amorphous Si0.91Hf0.09O2 by ML-r2SCAN (remark: a learned potential made the glass) => total dielectric constant (electronic + ionic) 4.39
amorphous Ge13Se74Si13 by ML-r2SCAN (remark: a learned potential made the glass) => total dielectric constant (electronic + ionic) 6.77
amorphous SiO2-La2O3-TiO2 (24 mol% TiO2 and 14.3 mol% La2O3, balance SiO2) by ML-r2SCAN (remark: a learned potential made the glass) => total dielectric constant (electronic + ionic) 11.6
amorphous C37H19N21Nb23 (mass density 2.996 g cm⁻³) by ML-r2SCAN (remark: a learned potential made the glass) => total dielectric constant (electronic + ionic) 13.2
amorphous Al2O3-WO3-ZrO2 (27.1 mol% WO3 and 22.6 mol% ZrO2, balance Al2O3) by ML-r2SCAN (remark: a learned potential made the glass) => total dielectric constant (electronic + ionic) 10.9
amorphous Co52La48 oxynitride with 29% N by ML-r2SCAN (remark: a learned potential made the glass) => total dielectric constant (electronic + ionic) 21.8
amorphous Nb2O5-BaO-HfO2-SiO2 (15.4 mol% BaO, 15.4 mol% HfO2 and 15.4 mol% SiO2, balance Nb2O5) by ML-r2SCAN (remark: a learned potential made the glass) => total dielectric constant (electronic + ionic) 18.6
amorphous Te0.63Si0.37O2 by ML-r2SCAN (remark: a learned potential made the glass) => total dielectric constant (electronic + ionic) 13.1
amorphous Ge40Zr19Te41 by ML-r2SCAN (remark: a learned potential made the glass) => total dielectric constant (electronic + ionic) 24.8
amorphous Y0.59Si0.41OxNy (N/(N+O) = 0.2) by ML-r2SCAN (remark: a learned potential made the glass) => total dielectric constant (electronic + ionic) 14.0
amorphous ZnO-In2O3-WO3 (27.4 mol% In2O3 and 17.8 mol% WO3, balance ZnO) by ML-r2SCAN (remark: a learned potential made the glass) => total dielectric constant (electronic + ionic) 16.4
amorphous As9Ge24Hf54S13 by ML-r2SCAN (remark: a learned potential made the glass) => total dielectric constant (electronic + ionic) 18.3
amorphous As25Te53W22 by ML-r2SCAN (remark: a learned potential made the glass) => total dielectric constant (electronic + ionic) 19.8
amorphous Hf0.81Ti0.1Mg0.09O1.91 by ML-r2SCAN (remark: a learned potential made the glass) => total dielectric constant (electronic + ionic) 19.5
amorphous Ge95Zn5 oxide by ML-r2SCAN (remark: a learned potential made the glass) => total dielectric constant (electronic + ionic) 5.95
amorphous SiO2-B2O3-Sc2O3 (24.8 mol% B2O3 and 5.9 mol% Sc2O3, balance SiO2) by ML-r2SCAN (remark: a learned potential made the glass) => total dielectric constant (electronic + ionic) 4.37
amorphous WO3-Al2O3-SiO2 (30.6 mol% SiO2 and 17.6 mol% Al2O3, balance WO3) by ML-r2SCAN (remark: a learned potential made the glass) => total dielectric constant (electronic + ionic) 6.47
amorphous Ge8Se57Si35 by ML-r2SCAN (remark: a learned potential made the glass) => total dielectric constant (electronic + ionic) 7.9
amorphous Al60Si21Ca19 oxynitride with 23% N by ML-r2SCAN (remark: a learned potential made the glass) => total dielectric constant (electronic + ionic) 9.2
amorphous Ta2O5-SiO2-ZrO2-HfO2 (29.9 mol% Ta2O5, 29.9 mol% ZrO2 and 7.8 mol% HfO2, balance SiO2) by ML-r2SCAN (remark: a learned potential made the glass) => total dielectric constant (electronic + ionic) 13.8
amorphous W0.77Ta0.13Ga0.1O2.785 by ML-r2SCAN (remark: a learned potential made the glass) => total dielectric constant (electronic + ionic) 10.8
amorphous ZnO-SnO2-GeO2 (46 mol% SnO2 and 4 mol% GeO2, balance ZnO) by ML-r2SCAN (remark: a learned potential made the glass) => total dielectric constant (electronic + ionic) 14.3
amorphous In2O3-SnO2-GeO2 (34.2 mol% In2O3 and 8.1 mol% GeO2, balance SnO2) by ML-r2SCAN (remark: a learned potential made the glass) => total dielectric constant (electronic + ionic) 15.2
amorphous HfO2-La2O3-ZrO2 (33.5 mol% ZrO2 and 19.8 mol% La2O3, balance HfO2) by ML-r2SCAN (remark: a learned potential made the glass) => total dielectric constant (electronic + ionic) 22.6
amorphous Ge40As20Sb6Se34 by ML-r2SCAN (remark: a learned potential made the glass) => total dielectric constant (electronic + ionic) 20.0
amorphous Si82Al18 oxynitride with 5% N by ML-r2SCAN (remark: a learned potential made the glass) => total dielectric constant (electronic + ionic) 4.42
amorphous Nb0.62Si0.38OxNy (N/(N+O) = 0.07) by ML-r2SCAN (remark: a learned potential made the glass) => total dielectric constant (electronic + ionic) 13.0
amorphous Zr0.4Te0.6 by ML-r2SCAN (remark: a learned potential made the glass) => total dielectric constant (electronic + ionic) 20.7
amorphous Ti46Ni30Cr24 oxide by ML-r2SCAN (remark: a learned potential made the glass) => total dielectric constant (electronic + ionic) 21.5
amorphous Ga17Ge59Se24 by ML-r2SCAN (remark: a learned potential made the glass) => total dielectric constant (electronic + ionic) 19.6
amorphous Si0.85Sr0.15OxNy (N/(N+O) = 0.44) by ML-r2SCAN (remark: a learned potential made the glass) => total dielectric constant (electronic + ionic) 7.6
amorphous B62Si38 oxynitride with 50% N by ML-r2SCAN (remark: a learned potential made the glass) => total dielectric constant (electronic + ionic) 4.86